| Crystal | Symmetry | System | Functional | Remark | Result |
|---|---|---|---|---|---|
| Fr2KSrH6 | P21 | - | ML-DFT-r2SCAN | - | estimated bandgap energy 0.60 eV |
| P63/mmc VP(10-10) on P-3m1 CaCd2Sb2(0001) | - | - | ML-r2SCAN+rVV10 | this method failed a lab check | work of separation W_sep 0.85 J m-2 |
| Cl3NiTi | P-6c2, #188 | - | ML-DFT-HSE06 | - | estimated bandgap energy 1.29 eV |
| AgO8RbRe2 | Imm2, #44 | missing O atom, growth conditions giving the lowest defect formation energy | ML-r2SCAN with HSE06 band edges | further charges may be stable | defect formation energy E^f for a mid-gap Fermi level 2.81 eV |
| SnSe2 | Fdd2 | Se on Sn's site | ML-DFT-HSE06 | further charges may be stable | acceptor level (-1/0) above Ev 1.66 eV |
| In0.4375Ga0.5625As/Al0.5Ga0.5As0.5Sb0.5 on In0.75Al0.25P(001) | - | - | ML-HSE06 + SOC | this method failed a lab check | band offset CBM(Al0.5Ga0.5As0.5Sb0.5) − CBM(In0.4375Ga0.5625As) 0.89 eV |
| I4/mcm W5Si3(100) on P2/c ScTaO4(010) | - | - | ML-r2SCAN+rVV10 with HSE06 band edges | this method failed a lab check | electron injection barrier 1.33 eV |
| Al2Pd2Y | I4/mmm, #139 | - | ML-DFT-r2SCAN | - | Drude plasma energy ħΩ_p 5.97 eV |